Estimated by a model fitted to DFT

compound & theory & remark & interfacial work of separation [J m⁻²] \\
\hline
Fm-3m Co2MnGa(110) on I-42d CuGaSe2(110) & ML-r2SCAN+rVV10 & this method failed a lab check: work of separation & 1.71 \\
cubic ZnS(111)B on top of rhombohedral KErTe$_2$(0001) & ML-r2SCAN+rVV10 & - & 0.6 \\
rhombohedral LiPb(10-11) on top of low-temperature CrI$_3$(0001) & ML-r2SCAN+rVV10 & this method failed a lab check: work of separation & 0.69 \\
Pm-3m RuAl(110) on R-3m NaHF2(11-20) & ML-r2SCAN+rVV10 & this method failed a lab check: work of separation & 0.49 \\